At the ML-DFT-HSE06 level, orthorhombic Ru2Si3 shows an estimated band gap of 1.12 eV.
According to ML-DFT-r2SCAN, a (10-17)-oriented In2LiN2 surface in R-3m, rhombohedral has an ionization potential of 4.22 eV.